Estimated by a model fitted to DFT

- Lu<sub>2</sub>Si<sub>2</sub>O<sub>7</sub>(010) on BaS(100): ML-r2SCAN+rVV10 ideal work of separation (W<sub>sep</sub>) 1.01 J m⁻²
- ThOSe(001) on ScNiBi(100): ML-r2SCAN+rVV10 ideal work of separation (W<sub>sep</sub>) 0.99 J m⁻²
- Pbam Ru5Si3(100) on Cmcm ZrSi(111): ML-r2SCAN+rVV10 ideal work of separation (W<sub>sep</sub>) 3.88 J m⁻²
- Ti<sub>5</sub>Al<sub>2</sub>C<sub>3</sub>(0001) on Hf<sub>2</sub>Ge(112): ML-r2SCAN+rVV10 ideal work of separation (W<sub>sep</sub>) 3.68 J m⁻²
- Hf<sub>3</sub>Si<sub>2</sub>(110) on Lu<sub>2</sub>Sn<sub>2</sub>O<sub>7</sub>(110): ML-r2SCAN+rVV10 (remark: this method failed a lab check: work of separation) ideal work of separation (W<sub>sep</sub>) 3.97 J m⁻²
- LaB<sub>6</sub>(111) on MgTiO<sub>3</sub>(0001): ML-r2SCAN+rVV10 (remark: this method failed a lab check: work of separation) ideal work of separation (W<sub>sep</sub>) 0.85 J m⁻²
- Fm-3m Au(110) on P213 CoSi(110): ML-r2SCAN+rVV10 ideal work of separation (W<sub>sep</sub>) 2.58 J m⁻²
- YAlO<sub>3</sub>(001) on rhombohedral LaAlO<sub>3</sub>(10-14): ML-r2SCAN+rVV10 ideal work of separation (W<sub>sep</sub>) 3.79 J m⁻²
- Ir(100) on Y<sub>2</sub>C<sub>3</sub>(100): ML-r2SCAN+rVV10 ideal work of separation (W<sub>sep</sub>) 3.75 J m⁻²
- Ti(0001)/TiAl-terminated Ti<sub>3</sub>AlN(111) (antiperovskite structure): ML-r2SCAN+rVV10 (remark: this method has passed no lab check, and failed one on pairs that react) separation work 4.35 J m⁻²
- SrMg<sub>2</sub>Sb<sub>2</sub>(0001) on SrHBr(001): ML-r2SCAN+rVV10 ideal work of separation (W<sub>sep</sub>) 0.31 J m⁻²
- CoAl(110) on Re(0001): ML-r2SCAN+rVV10 ideal work of separation (W<sub>sep</sub>) 4.69 J m⁻²
- ScSe(100) on VTc(110): ML-r2SCAN+rVV10 ideal work of separation (W<sub>sep</sub>) 2.22 J m⁻²
- Zr<sub>3</sub>AlN(001) on VB<sub>2</sub>(10-11): ML-r2SCAN+rVV10 ideal work of separation (W<sub>sep</sub>) 3.33 J m⁻²
- GdGaO<sub>3</sub>(110) on CuGaSe<sub>2</sub>(101): ML-r2SCAN+rVV10 ideal work of separation (W<sub>sep</sub>) 0.76 J m⁻²
- Ta<sub>2</sub>C(10-10) on BaS<sub>3</sub>(100): ML-r2SCAN+rVV10 (remark: this method failed a lab check: work of separation) ideal work of separation (W<sub>sep</sub>) 4.53 J m⁻²
- Ba<sub>2</sub>PCl(0001) on SiC<sub>2</sub>N<sub>4</sub>(111): ML-r2SCAN+rVV10 ideal work of separation (W<sub>sep</sub>) 0.79 J m⁻²
- P213 PdGa(110) on P3121 GeO2(10-11): ML-r2SCAN+rVV10 (remark: this method failed a lab check: work of separation) ideal work of separation (W<sub>sep</sub>) 1.75 J m⁻²
- NbO(100) on Mo<sub>2</sub>N(001): ML-r2SCAN+rVV10 ideal work of separation (W<sub>sep</sub>) 5.07 J m⁻²
- ZrTe<sub>3</sub>(001) on AuSn(10-10): ML-r2SCAN+rVV10 ideal work of separation (W<sub>sep</sub>) 0.57 J m⁻²
- P4/nmm TmOI(001) on P63/mmc WS2(0001): ML-r2SCAN+rVV10 ideal work of separation (W<sub>sep</sub>) 0.25 J m⁻²
- Co<sub>2</sub>AlSi<sub>2</sub>(01-11) on t-ZrO<sub>2</sub>(001): ML-r2SCAN+rVV10 (remark: this method failed a lab check: work of separation) ideal work of separation (W<sub>sep</sub>) 1.37 J m⁻²
- YCu<sub>5</sub>(0001) on YB<sub>6</sub>(111): ML-r2SCAN+rVV10 ideal work of separation (W<sub>sep</sub>) 2.68 J m⁻²
- Pt(111) on Ca(110): ML-r2SCAN+rVV10 ideal work of separation (W<sub>sep</sub>) 3.88 J m⁻²
- Mo<sub>2</sub>B(101) on TaSb<sub>2</sub>(10-1): ML-r2SCAN+rVV10 ideal work of separation (W<sub>sep</sub>) 2.7 J m⁻²
- YRh<sub>2</sub>(100) on La<sub>2</sub>Sn<sub>2</sub>O<sub>7</sub>(100): ML-r2SCAN+rVV10 (remark: this method failed a lab check: work of separation) ideal work of separation (W<sub>sep</sub>) 4.29 J m⁻²
- ScNiSb(110) on B<sub>6</sub>As(10-11): ML-r2SCAN+rVV10 ideal work of separation (W<sub>sep</sub>) 2.34 J m⁻²
- orthorhombic BiVO<sub>4</sub>(010) on K<sub>2</sub>Pt(110): ML-r2SCAN+rVV10 ideal work of separation (W<sub>sep</sub>) 0.79 J m⁻²
- C2/m Pt3Si(110) on Im-3m Nb(111): ML-r2SCAN+rVV10 ideal work of separation (W<sub>sep</sub>) 4.85 J m⁻²
- Hf<sub>2</sub>S(10-12) on ScNi<sub>2</sub>(100): ML-r2SCAN+rVV10 ideal work of separation (W<sub>sep</sub>) 3.91 J m⁻²
- VB(111) on Ba<sub>2</sub>ZrO<sub>4</sub>(001): ML-r2SCAN+rVV10 (remark: this method failed a lab check: work of separation) ideal work of separation (W<sub>sep</sub>) 1.17 J m⁻²
- Au(111) on ZnF<sub>2</sub>(101): ML-r2SCAN+rVV10 (remark: this method failed a lab check: work of separation) ideal work of separation (W<sub>sep</sub>) 0.48 J m⁻²